Surrogate-model predictions

## I4/mcm pentatungsten trisilicide (110) deposited on C2/m magnesium metavanadate (001)
ML-r2SCAN+rVV10 results
remark: this method failed a lab check: work of separation
work of separation (WoS): 2.1 J/m^2

## P3̄m1 tantalum hemicarbide (0001) deposited on P4₂/mnm magnesium fluoride (101)
ML-r2SCAN+rVV10 results
remark: this method failed a lab check: work of separation
work of separation (WoS): 1.2 J/m^2